Surrogate-model predictions

At the surrogate HSE06 level, the barium–yttrium complex (Ba_Hf–Y_Hf) in HZO (HfZrO4) (space group #7) (an ordered alloy) (remark: shallow levels aren't counted) shows a transition level ε(+1/0) measured from the VBM of 0.64 eV.
According to ML-predicted r2SCAN, diffusion of copper-site selenium via copper vacancies in copper (Cu) (space group #225) (fcc) has a migration barrier of 0.82 eV.